# Properties predicted by machine learning

ML-DFT (r2SCAN) gives ScY6In in Cm a cohesive energy of the solid of 4.03 eV/atom.
ML-r2SCAN+rVV10 predicts that MgTi4S8 in R-3m has a cohesive energy of the solid of 5.15 eV/atom.
ML-DFT (r2SCAN) gives Cu2InNbS4 in Ama2 a cohesive energy of the solid of 4.25 eV/atom.
ML-DFT (r2SCAN) gives LiTiNi4PdPt2 in F-43m a cohesive energy of the solid of 4.90 eV/atom.
ML-DFT (r2SCAN) gives SrAl3Au2 in P-6m2 a cohesive energy of the solid of 3.84 eV/atom.
ML-DFT (r2SCAN) gives Zr3Ti2Bi3As in Cmce a cohesive energy of the solid of 4.56 eV/atom.
ML-DFT (r2SCAN) predicts that Au2CuSbTe4 in I-4 has a cohesive energy of the solid of 2.83 eV/atom.
ML-DFT (r2SCAN) gives Y2ThRu6 in R-3m a cohesive energy of the solid of 6.05 eV/atom.
ML-DFT (r2SCAN) predicts that Pa2Ge2O7 in C2/m has a cohesive energy of the solid of 6.46 eV/atom.
ML-DFT (r2SCAN) gives BaFe3Si2 in P6/mmm a cohesive energy of the solid of 4.32 eV/atom.
ML-DFT (r2SCAN) predicts that V2WAl2C2 in P63/mmc has a cohesive energy of the solid of 6.06 eV/atom.
ML-DFT (r2SCAN) predicts that Mg3NbN3F in Pm-3m has a cohesive energy of the solid of 4.96 eV/atom.
ML-DFT (r2SCAN) gives PbTaLi3 in Pnma a cohesive energy of the solid of 3.02 eV/atom.
ML-DFT (r2SCAN) gives Zr11Zn3Ni4Ag6 in P-6m2 a cohesive energy of the solid of 4.47 eV/atom.
ML-r2SCAN+rVV10 gives Na14H12Fe2Sn4 in P2_1/c a cohesive energy of the solid of 2.29 eV/atom.
ML-DFT (r2SCAN) predicts that VRu2Ir in Ama2 has a cohesive energy of the solid of 6.41 eV/atom.